A fitted model's guesses for known or invented materials (not first-principles results).

[ML-r2SCAN shifted to the HSE06 gap] terbium orthotantalate [P2/c] (remark: 4f levels left out): estimated energy difference ΔE (absorption onset minus band gap) = 0.34 eV